ML estimates for real and hypothetical materials.

Ar2Rb6Na3Pa3Se16 in P2/m by ML-r2SCAN+rVV10 shifted to the HSE06 gap => onset of direct absorption at 1 per μm 2.23 eV
monoclinic TiMgTl2O6 in P2_1/c, monoclinic by ML-r2SCAN shifted to the HSE06 gap => onset of direct absorption at 1 per μm 2.66 eV
tetragonal WTa2K3O9 in P4_2/mnm, tetragonal by ML-r2SCAN+U shifted to the HSE06 gap => onset of direct absorption at 1 per μm 2.29 eV
C24H16Cu4N30 in P-1 by ML-r2SCAN+rVV10 shifted to the HSE06 gap => onset of direct absorption at 1 per μm 3.00 eV